Surrogate-model predictions.

Calculations on Na(110) on WB(110) (α-MoB structure) with ML-r2SCAN+rVV10 yield a vertical distance across the interface of 2.2 Å.